Surrogate-model predictions

Q: What does estimated r2SCAN+rVV10 give for Fm-3m TiC(100) on P21/m HfS3(001) (remark: this method failed a lab check: work of separation)?
A: The work of separation is 0.46 J/m².